Calculated results with some random noise added

{"formula": "θ-Al2O3", "sg": "C2/m", "case": "F on O's site next to N on O's site", "xc": "approximate HSE", "E_bind (positive = bound) for (F(O)–N(O))^{••} formed from F(O)^{•} + N(O)^{•} [eV]": -0.16}